Surrogate-model predictions for materials that may not exist

With ML-DFT-r2SCAN, we obtain for Fe3PdNi4C4 (space group Aem2) a Young's modulus of 207 GPa.
With ML-DFT-r2SCAN, we obtain for TiNi5Sn2 (space group I4/mmm) a Young's modulus of 172 GPa.
Calculations on the thorium hafnium titanium arsenide Th₂HfTiAs₂ (space group Immm, orthorhombic) with ML-DFT-r2SCAN yield a Young's modulus of 141 GPa.
Calculations on LaNiRuGe2 (space group I-4m2) with ML-DFT-r2SCAN yield a Young's modulus of 165 GPa.
With ML-r²SCAN+rVV10, we obtain for Al₄GeSe₃Te (space group P1, triclinic) a Young's modulus of 66 GPa.
With ML-r²SCAN+rVV10, we obtain for the rubidium gallium iron telluride Rb₃Ga₃FeTe₇ (space group Amm2, orthorhombic) a Young's modulus of 28 GPa.
Calculations on the yttrium tin gold telluride Y₈SnAu₃Te₄ (space group R-3m, rhombohedral) with ML-r²SCAN+rVV10 yield a Young's modulus of 81 GPa.
With ML-r²SCAN+rVV10, we obtain for Cs₇NTe₂ (space group P2₁/m, monoclinic) a Young's modulus of 15 GPa.